Output of a DFT surrogate (not calculations)

ML-r²SCAN+rVV10 run on RuAsSe in P21/c, (010) surface plane finished: surface energy = 1.45 J m-2
ML-r²SCAN+rVV10 run on K3Dy2YO6 in C2/m, neutral K vacancy defect, K-rich conditions finished: ΔE_f = 4.05 eV
ML-r²SCAN+rVV10 run on Cs2Sr14Ge3Te9 in P2, (001) surface finished: surface energy = 0.40 J m-2
ML-r²SCAN with HSE06's shift run on glassy Ti23Si7.3Ge3O66.7 (remark: a learned potential made the glass; this method failed a lab check) finished: predicted Tauc bandgap E_g = 4.24 eV